Estimated by a model fitted to DFT

surrogate r2SCAN+rVV10 predicts that the Fe(110)/YTaO4(−111) (M′-fergusonite structure) interface (remark: this method failed a lab check: a work of adhesion's change between two substrates) has a work of separation (WoS) of 1.41 J/m².

surrogate r2SCAN+rVV10 predicts that Pnma YAlO3(001) on Fm-3m PbS(110) has a work of interfacial separation of 0.8 J/m².

surrogate r2SCAN+rVV10 gives P6/mmm NbAu2(10-11) on Immm Nb3B4(101) a work of interfacial separation of 4.2 J/m².

surrogate r2SCAN+rVV10 gives Ta(110) on CeO2(110) (fluorite structure) (remark: this method failed a lab check: a work of adhesion's change between two substrates) a work of separation (WoS) of 3.02 J/m².

surrogate r2SCAN+rVV10 predicts that Fm-3m BaO(100) on Cmc21 Rb2Se3(010) has a work of interfacial separation of 0.36 J/m².

surrogate r2SCAN+rVV10 predicts that P-6m2 NbN(10-10) on R-3c InF3(0001) (remark: this method failed a lab check: work of separation) has a work of interfacial separation of 0.85 J/m².

surrogate r2SCAN+rVV10 predicts that P2_13 RhSi(111) on R-3 CaSnF6(01-12) (remark: this method failed a lab check: work of separation) has a work of interfacial separation of 0.58 J/m².

surrogate r2SCAN+rVV10 gives P6_422 TaSi2(10-11) on Pm-3m MgAg(110) a work of interfacial separation of 2.26 J/m².